Estimates, from a fitted model

Columns: ML-estimated fundamental band gap [eV]; ML-estimated linear thermal expansion coefficient [10⁻⁶/K]; ML-estimated highest optical phonon frequency [THz]; ML-estimated bulk modulus K [gigapascals]
GdV2Bi0.85Y0.15O8 (I4_1/amd) is 2.83, 5.5, 26.8, 115
KGdSiSe4 is 2.81, 18.4, 12.5, 25.6
CrH3I2O8 is 2.47, 22.4, 58.3, 33.5
NaGa2AgS4 is 2.82, 9.3, 11.3, 49.2
Zn3InAgSe1.5S3.5 is 2.24, 8.0, 10.4, 60
Ti0.01Zr0.99S2 is 1.75, 13.8, 10.0, 37.5
PrSb3S6 is 1.31, 15.5, 9.94, 39.0
Na2NiSn3S8 is 1.53, 17.5, 11.1, 35.0
Ba2.95GaPb0.05Se4Br is 2.73, 17.1, 7.61, 34.5
Ba3Ga3Sb5 is 0.42, 14.0, 6.16, 37.1
AlTeIr is 1.37, 8.2, 9.66, 135
Sr0.1Pb0.9Se is 0.43, 19.6, 2.06, 51
Cs2Sn0.93In0.07I5.95 is 1.23, 38.6, 5.15, 10.4
Li2HgSnSe4 is 1.50, 10.2, 10.7, 34.9
LiIn3Se5 is 2.02, 11.0, 9.97, 30.1
LaCeI4 is 1.68, 22.3, 4.68, 22.7
Co2Ge0.85Mn0.15O4 is 2.77, 10.0, 22.9, 179
Cs2SnI5.1Cl0.9 is 1.42, 40.9, 6.40, 10.3
LiGeAs6 is 1.00, 13.2, 10.5, 37.1
Ba(LaTe2)2 is 1.48, 14.0, 4.57, 40.2
Sr4Al6S13 is 4.43, 11.9, 15.2, 41.3
Co0.2Sr0.8Fe2O2 is 0.85, 13.6, 17.0, 110
MnO4S2 is 4.26, 13.4, 30.4, 40.5
NbAl3O7 is 4.44, 7.2, 29.2, 167
Ti0.97Gd0.03O2 is 3.25, 6.9, 24.9, 199
SrHgC2O6 is 4.05, 17.6, 43.8, 71
Nb2Ge2O7 is 2.60, 8.8, 26.2, 77
Cs2LiLuCl6 is 7.79, 35.3, 8.58, 23.7
CdBi4P4Se is 0.59, 12.8, 9.98, 45.3
GaAgTe4Pb2 is 0.47, 16.0, 4.93, 28.9
Rb2Cd2PdBr8 is 2.15, 29.2, 7.30, 15.9
DyP0.85Sb0.15S4 is 2.73, 11.2, 17.4, 43.8